Machine-learning estimates for real and hypothetical materials (not simulated directly).

[ML-r2SCAN+D3] a-Se40Te31Si20Ga9 (remark: a learned potential made the glass): ΔE_f = -0.24 eV/atom